Estimates for ideal, clean interfaces

ML-predicted r2SCAN+rVV10 gives the cubic NdMg2(111)/cubic Nb3Au(111) interface a separation work of 2.82 J/m². ML-predicted r2SCAN+rVV10 predicts that Ce(001) on top of V-terminated V3Si(001) (remark: this method has passed no lab check, and failed one on pairs that react) has an ideal work of separation (W_sep) of 3.09 J/m². ML-predicted r2SCAN+rVV10 predicts that the rhombohedral AlF3(10-11)/cubic C(111) interface has a separation work of 1.82 J/m². ML-predicted r2SCAN+rVV10 predicts that P63/mmc VP(10-10) on Fm-3m LuS(100) has a separation work of 1.66 J/m².